None of the values below was calculated or measured; each is a machine-learned estimate of what the named method would yield. Some random noise has been added.

For the cluster binding energy (isolated neutral vacancy and dopants minus the neutral cluster) of the vacancy-centred In2S2V cluster in germanium, ML-estimated HSE06 yields about 5.9 eV.
For a single O interstitial and substitutional Sn on the Ge site on neighbouring sites in Ge, we find the ML-estimated HSE06 complex binding energy (sum of the two neutral formation energies minus that of the neutral pair) to be 0.4 eV.
The ML-estimated HSE06 prediction for the incremental interstitial binding energy of the defect in Ge (Fd-3m) made by adding the Ta interstitial to a cluster of three B substituted next to a vacancy (remark: all defects neutral) is 5.4 eV.
Estimated binding energy (energy released when two neutral defects form a neutral pair) for SiGe with substitutional F on the Ge site sitting right next to a single Ni interstitial (ML-estimated HSE06): 2.5 eV.
Based on ML-estimated HSE06, the neutral-pair binding energy (positive when the pair is more stable than its separate neutral parts) for substitutional Zn on the Si site as a nearest neighbour of the Co_i defect in SiGe (F-43m) is estimated at about 1.5 eV.
ML-estimated HSE06 predicts the total vacancy-dopant binding energy for the SeSb2V complex in germanium (remark: all defects neutral) to be 5.3 eV.
